Estimates for ideal, clean interfaces

Task: estimate the ML-estimated r2SCAN+rVV10 result for antifluorite Na$_2$Te (110) with a c-BN (110) overlayer.
Answer: separation work 0.6 J/m^2

Q: What does ML-estimated r2SCAN+rVV10 give for hexagonal SrAgP (0001) with a rhombohedral Sb (0001) overlayer (remark: this method failed a lab check: work of separation)?
A: The separation work is 0.8 J/m^2.

Q: What does ML-estimated r2SCAN+rVV10 give for cubic Ti$_2$C (111) with a monoclinic CoGe (001) overlayer?
A: The separation work is 4.5 J/m^2.

Task: estimate the ML-estimated r2SCAN+rVV10 result for Ir (001) on top of C54-structured TiSi$_2$ (010) (remark: this method has passed no lab check, and failed one on pairs that react).
Answer: ideal work of separation (W$_{sep}$) 5.2 J/m^2

Q: What does ML-estimated r2SCAN+rVV10 give for hexagonal Ta$_2$AlC (0001) with a CsCl-type PrHg (100) overlayer?
A: The separation work is 3.2 J/m^2.

Q: What does ML-estimated r2SCAN+rVV10 give for tetragonal Ti$_5$Si$_4$ (101) with an orthorhombic V$_3$B$_4$ (001) overlayer?
A: The separation work is 4.7 J/m^2.

Q: What does ML-estimated r2SCAN+rVV10 give for Pm-3m TaIr3(110) on Pm-3m SrTl(110)?
A: The separation work is 3.3 J/m^2.

Task: estimate the ML-estimated r2SCAN+rVV10 result for wurtz-stannite Cu$_2$HgSiS$_4$ (010) with a rock-salt InTe (111) overlayer (remark: this method failed a lab check: work of separation).
Answer: separation work 0.4 J/m^2

Q: What does ML-estimated r2SCAN+rVV10 give for stannite Cu$_2$CdSnTe$_4$ (101) with a tetragonal MoO$_2$ (100) overlayer (remark: this method failed a lab check: work of separation)?
A: The separation work is 0.6 J/m^2.

Task: estimate the ML-estimated r2SCAN+rVV10 result for Fm-3m Pd(110) on P4/mbm Ta3B2(100).
Answer: separation work 5.7 J/m^2

Task: estimate the ML-estimated r2SCAN+rVV10 result for P42/mnm MgF2(101) on Pnma ScAlO3(001).
Answer: separation work 1.2 J/m^2

Task: estimate the ML-estimated r2SCAN+rVV10 result for α-Ga (001) with a cubic TmAu (111) overlayer.
Answer: separation work 2.3 J/m^2

Q: What does ML-estimated r2SCAN+rVV10 give for marcasite-type CuSe$_2$ (010) with an α-Ti$_3$SiC$_2$ (0001) overlayer?
A: The separation work is 4.1 J/m^2.

Task: estimate the ML-estimated r2SCAN+rVV10 result for trigonal Rb$_2$PtC$_2$ (10$\bar{1}$0) with a fcc Co (110) overlayer (remark: this method failed a lab check: work of separation).
Answer: separation work 0.4 J/m^2

Q: What does ML-estimated r2SCAN+rVV10 give for fcc Ni (111) with a WC-type MoP (0001) overlayer?
A: The separation work is 5 J/m^2.

Task: estimate the ML-estimated r2SCAN+rVV10 result for anti-ThCr2Si2-type Gd$_2$BiO$_2$ (103) with a tetragonal Y$_2$BiO$_2$ (101) overlayer.
Answer: separation work 1.3 J/m^2

Q: What does ML-estimated r2SCAN+rVV10 give for tetragonal Co$_2$B (211) with a cubic Nb$_3$Sn (100) overlayer?
A: The separation work is 3.9 J/m^2.

Q: What does ML-estimated r2SCAN+rVV10 give for Cmcm Pd3Te2(010) on Pnnm NiSb2(010)?
A: The separation work is 1.7 J/m^2.

Task: estimate the ML-estimated r2SCAN+rVV10 result for Im-3m V(110) on P63/mmc C(0001).
Answer: separation work 1.9 J/m^2

Task: estimate the ML-estimated r2SCAN+rVV10 result for P63/mmc Lu(0001) on I41/a CaZnF4(101) (remark: this method failed a lab check: work of separation).
Answer: separation work 3.2 J/m^2

Task: estimate the ML-estimated r2SCAN+rVV10 result for Chevrel-phase Mo3Te4(01-12)/rhombohedral LiCoO2(10-14) (remark: this method failed a lab check: work of separation).
Answer: separation work 0.4 J/m^2

Q: What does ML-estimated r2SCAN+rVV10 give for P6/mmm TiB2(10-12) on Pmmn CuTe(001)?
A: The separation work is 1.6 J/m^2.

Q: What does ML-estimated r2SCAN+rVV10 give for orthorhombic Sr$_2$Ge (100) with an orthorhombic NiSi (011) overlayer (remark: this method failed a lab check: work of separation)?
A: The separation work is 1.8 J/m^2.

Task: estimate the ML-estimated r2SCAN+rVV10 result for palmierite-type Sr$_3$V$_2$O$_8$ (0001) with a pyroxene-type BiGaO$_3$ (010) overlayer.
Answer: separation work 0.8 J/m^2